AcVO₄ (I4₁/amd), Acᵢ migration, ion charge: 3, path: the easiest by ML-HSE06 on a learned potential's paths -> activation energy for migration 0.32 eV